* BiGaO3/LaAl0.25Sc0.75O3 on PrScO3(001): an ML model of a dielectric-dependent hybrid + spin-orbit coupling (remark: this method failed a lab check) VBO (BiGaO3 − LaAl0.25Sc0.75O3) 0.91 eV
* interface of YInO3 with SrSn0.75Hf0.25O3 on a (001) GdScO3 substrate: an ML model of a dielectric-dependent hybrid + spin-orbit coupling (remark: this method failed a lab check) VBO (YInO3 − SrHf0.25Sn0.75O3) 0.93 eV
* interface of β-Ga1.75In0.25O3 with β-Al0.25In0.25Ga1.5O3 on a (001) β-Al1.25Ga0.75O3 substrate: an ML model of a dielectric-dependent hybrid + spin-orbit coupling (remark: this method failed a lab check) VBO (β-In0.25Ga1.75O3 − β-Al0.25In0.25Ga1.5O3) 0.00 eV
* interface of β-Al0.5In0.25Ga1.25O3 with β-Al1.5In0.25Ga0.25O3 on a (001) β-AlIn0.25Ga0.75O3 substrate: an ML model of a dielectric-dependent hybrid + spin-orbit coupling (remark: this method failed a lab check) VBO (β-Al0.5In0.25Ga1.25O3 − β-Al1.5In0.25Ga0.25O3) 0.37 eV